# Neural-network predictions for real and hypothetical materials (not first-principles results)

[ML-r²SCAN] Rb3LuSb2O8(0001) slab (P-3m1): ionization energy = 5.72 eV
[ML-r²SCAN with HSE06 band edges] interface between LaRh2 and AlGaAs2 (001) (remark: this method failed a lab check): electron barrier = 0.66 eV